Estimates, from a fitted model

For each compound: ML-estimated band gap [eV]; ML-estimated heat of formation [eV/atom]; ML-estimated fusion temperature [kelvins]
HgBiAs₂BrO₇ is 2.98, -1.23, 1100
Na0.8K1.2NiO2 is 2.09, -1.42, 1100
Cs4Sn(TaSe3)4 (space group Pca21) is 0.94, -1.07, 1200
ZnTi₂(VO₅)₂ is 2.45, -2.66, 1500
Ag2TeSe3 is 1.21, -0.10, 700
RbSc₅Te₁₂Zn₄ is 0.86, -1.11, 1300
Cu₂.₀₅Mn₀.₉₈Sn₀.₉₁₀₈Si₀.₀₇₉₂Se₄ is 1.29, -0.45, 1000
LaK₂Te₄Ag₃ is 1.49, -0.92, 1200
Zn₀.₉₄Hg₀.₀₆Se is 2.22, -0.81, 1600
InFeCuS3 is 1.41, -0.61, 1200
Si₀.₉₁Sn₀.₀₉Cu₂S₃ (space group Cc) is 2.12, -0.55, 1200
Zn₀.₂₂Cd₀.₇₈Te is 1.61, -0.52, 1300
CsCl₀.₉₅I₀.₀₅ is 7.72, -2.29, 910
Si₀.₈₇Sn₀.₁₃O₂ is 6.43, -2.95, 1500
LiB₃P₂S₁₀ is 3.36, -0.55, 740
K₂Ce₂Al₂S₉ is 2.42, -1.76, 1300